ML estimates for possibly hypothetical materials (not simulated directly)

crystal	space group	functional	result
ordered Zr0.75Ti0.25O2	P-1	ML-r2SCAN meta-GGA	directionally averaged lattice thermal conductivity κl at 300 K for a monoisotopic composition (Peierls–Boltzmann equation, r2SCAN) 4.7 W/(m·K)
Ba3Au4Ge2	C2/m	ML-r2SCAN meta-GGA	estimated band gap 0.00 eV